# Values estimated by a neural network for materials that may not exist (not simulated directly)

With ML-r²SCAN, we obtain for the (100) surface of YIr2Sn2 [P4/nmm] an electron work function of 4.3 eV.
Calculations on SnS monolayer contacted by Pd(111) with ML-r2SCAN+rVV10 yield an unrelaxed W_sep of 2.0 J/m^2.
Calculations on Mg2In4NiGe3Pt3 [I4mm, No. 107] with ML-r²SCAN yield a plasma energy ħω_p of 4.7 eV.
With ML-r²SCAN, we obtain for Cu with Sn in solid solution (800 K) a grain boundary segregation free energy of -0.6 eV.
With ML-r2SCAN+rVV10 with HSE06 band edges, we obtain for the CaMoO4(001)/Ga(010) interface a φ_Bn of 0.5 eV.
Calculations on a Ra-on-O antisite defect (Ra_O) in Ra2BaO3 [P-3m1, No. 164] with ML-r2SCAN with HSE06 band edges (remark: further charges may be stable) yield a charge-state transition level (+/0) referenced to the VBM of 3.1 eV.
Calculations on the NaCl(110)/PbSe(100) interface with ML-r2SCAN+rVV10 with HSE06 band edges yield a valence band step from the substrate to the film of -3.5 eV.
Calculations on CdS(0001) with a PtGe overlayer with ML-r²SCAN yield a γ_int of 0.9 J/m^2.
With ML-r2SCAN+rVV10, we obtain for the (001) surface of Zr3SnO8 [I-42m] an ionization potential (IP) of 7.5 eV.
Calculations on Ir(111) on top of Cu3TaSe4(100) with ML-r2SCAN+rVV10 (remark: this method failed a lab check) yield a separation work of 1.4 J/m^2.
Calculations on LiTa13O33 [C2/m, No. 12] with ML-r²SCAN yield a hole effective mass m_h* of 6 m₀.
Calculations on CdS(000-1) with a Mg2Y overlayer with ML-r²SCAN yield a γ_int of -2.3 J/m^2.